Learned estimates of DFT results for known or invented materials (not calculations):

Formula	Theory	Remark	Static relative permittivity
amorphous La43Si32Cr19Ti6 oxide	ML-r²SCAN	a learned potential made the glass	15
a-La0.66Al0.18Hf0.16O1.58	ML-r²SCAN	a learned potential made the glass	22
a-Si0.51Hf0.38Mg0.11O1.89	ML-r²SCAN	a learned potential made the glass	9
amorphous Al47Si28Ba16Ca9 oxide	ML-r²SCAN	a learned potential made the glass	8
amorphous lutetium silicon oxynitride (Lu0.66Si0.34O1.386N0.189)	ML-r²SCAN	a learned potential made the glass	12
amorphous Si59Zn41 oxide	ML-r²SCAN	a learned potential made the glass	6.5
a-H0.43W0.29N0.18C0.1 (1.810 g/cm3)	ML-r²SCAN	a learned potential made the glass	11
a-Ti0.73Nb0.19Bi0.08O2.05	ML-r²SCAN	a learned potential made the glass	31